To the reader: each result here is what a machine-learned model estimates the named functional would give, not a calculation or measurement. Some random noise has been added.

According to ML-estimated r2SCAN, the interfacial dopant segregation energy for a single Sb atom replacing Ge at the junction of Sb and Ge(001) (remark: an idealized interface) equals -0.52 eV.
ML-estimated r2SCAN | Al on the Si sublattice in the interfacial region of V3Pd (relaxed from COD 1523039)/Si(111) (remark: an idealized interface) | dopant segregation energy (positive if the dopant prefers the semiconductor interior to every interface site) | -1.5 eV
[ML-estimated r2SCAN] The segregation energy (final minus initial energy as the dopant leaves the semiconductor interior for the best interface site) for Sn on a host lattice site at the interface of Ge(001) with an overlayer of Ca (remark: an idealized interface) is -0.2 eV.
Within ML-estimated r2SCAN, the solute segregation energy (energy with the dopant at its preferred interface site less that with it in the semiconductor) for P at a site normally held by Si at the interface that Si(001) forms with Hf3Ge2 (U3Si2 type) (remark: an idealized interface) comes to -1.0 eV.
Density functional theory with ML-estimated r2SCAN puts the solute segregation energy (energy with the dopant at its preferred interface site less that with it in the semiconductor) for interstitial Pd at the Si(111) face beneath a layer of MoNi4 (relaxed from COD 1523776) (remark: an idealized interface) at -1.7 eV.
The table lists the ML-estimated r2SCAN segregation energy (final minus initial energy as the dopant leaves the semiconductor interior for the best interface site) for an interstitial Fe atom located at the SiGe(001)/LaGe boundary (remark: an idealized interface) as -1.3 eV.
Modelling an interface between NbIr and Si(110) containing a single Li interstitial (remark: an idealized interface) with ML-estimated r2SCAN, one finds that the interfacial segregation energy (energy at the preferred interface site, taking the semiconductor interior as zero) is -0.67 eV.
Within ML-estimated r2SCAN, the solute segregation energy (energy with the dopant at its preferred interface site less that with it in the semiconductor) for the Cu_i defect at the buried interface of ReSi-covered SiGe(001) (remark: an idealized interface) comes to -1.75 eV.
Property: segregation energy (best interface site versus semiconductor bulk, negative values favour pile-up); system: an interstitial Mn atom at the plane of contact between RhO2 (relaxed from COD 1538934) and Si(110) (remark: an idealized interface); ML-estimated r2SCAN value: -0.6 eV.
The ML-estimated r2SCAN minimum segregation energy (interface minus semiconductor interior, at the most favourable site) for the Sr/SiGe(001) interface with the Mg-on-Si substitution (remark: an idealized interface) is -1.5 eV.
ML-estimated r2SCAN | substitutional Te on the Ge site at the interface that Ge(001) forms with ScSi (CrB type) (remark: an idealized interface) | segregation energy (final minus initial energy as the dopant leaves the semiconductor interior for the best interface site) | about -2.7 eV
ML-estimated r2SCAN predicts the segregation energy (final minus initial energy as the dopant leaves the semiconductor interior for the best interface site) for Cr3Si (A15) on Si(001) with one Al atom in an interstitial position at the interface (remark: an idealized interface) to be about -2.0 eV.
This section concerns one Al atom in an interstitial position at the interface that SiGe(001) forms with Yb3Ge5 (AlB2 type with ordered vacancies) (remark: an idealized interface), whose energy of segregation (dopant at the optimal interface site minus dopant in the semiconductor) in ML-estimated r2SCAN is about -3.5 eV.
In this work, the segregation energy per atom (most stable interface position minus a position inside the semiconductor) for Bi on Si(001) with a single In atom replacing Si at the interface (remark: an idealized interface) at the ML-estimated r2SCAN level is -1.2 eV.
The table lists the ML-estimated r2SCAN segregation energy (energy change on moving the dopant from inside the semiconductor to its most stable interface site) for substitutional Te at the interface of Si(111) with an overlayer of Y3Ge5 (remark: an idealized interface) as -0.81 eV.
Within ML-estimated r2SCAN, the best-site segregation energy (interface minus semiconductor interior) for the Mn interstitial sitting between the amorphous B0.9Hf0.1O1.55 film and the Si(001) surface (remark: an idealized interface; a learned potential made the glass) comes to 0.3 eV.
